Surrogate-model predictions for possibly hypothetical materials.

triclinic Ga2PbSe2S2 (space group P-1) / ML-r²SCAN / elastic stiffness constant C44 19 GPa